According to ML-r2SCAN meta-GGA, KBaZrTaO6 in F-43m has an electronic permittivity by r2SCAN of 4.63.
At the ML-r2SCAN meta-GGA level, CsK2YNb2O8 in P-3m1 shows a hole mass of 4.2 m_e.
According to ML-r2SCAN+U, Sr2CoNbO6 in I4/mmm has a hole mass of 1.58 m_e.
At the ML-r2SCAN meta-GGA level, a neutral arsenic-site vacancy in La3Ga6As7RuAu12 in Pm (As-rich) shows a formation energy of 1.28 eV.
According to ML-r2SCAN meta-GGA, a neutral gallium-site vacancy in Ti2GaNb in P6_3/mmc (Ga-rich) has a formation energy of 3.29 eV.
At the ML-r2SCAN meta-GGA level, La2ZnPtO6 in R-3 shows a formation energy of -2.44 eV/atom.
According to ML-r2SCAN+rVV10, a film of In(101) on Pb-terminated PbTiO3(100) (remark: this method failed a lab check) has a work of separation of 0.52 J/m².
At the ML-r2SCAN with HSE06's shift level, a-Sn-Al-Ga-O (cation ratio Sn:Al:Ga = 55:33:12) (remark: a learned potential made the glass; this method failed a lab check) shows an estimated Tauc gap of 2.86 eV.
According to ML-HSE06 hybrid DFT, a-Si22.3Mg17.2Sc3.4O37.1N20 (remark: a learned potential made the glass) has an estimated gap with tail states of 4.20 eV.
According to ML-r2SCAN+rVV10, the (01-13) surface of Y3PSe2 in P-3m1 has a surface energy of 0.95 J/m2.
According to ML-r2SCAN meta-GGA, KLiPaS3 in Cmcm has an electron effective mass of 8.7 m_e.
According to ML-HSE06 hybrid DFT, CsNaS3 in Cmc2_1 has a formation energy of -0.82 eV/atom.
At the ML-GGA-PBEsol level, Ca2CoCu7Ni3 in R3 shows a resistivity at 300 K of 19.0 μΩ cm.
According to ML-HSE06 hybrid DFT, GdNbAlVO8 in P-1 has an electronic permittivity of 4.10.
According to ML-r2SCAN with HSE06's shift, a-Hf-Zr-La-O (cation ratio Hf:Zr:La = 48:36:16) (remark: a learned potential made the glass; this method failed a lab check) has an estimated Tauc gap of 5.28 eV.
At the ML-r2SCAN meta-GGA level, Sc3BiO in Pm-3m shows a plasma frequency of 4.09 eV.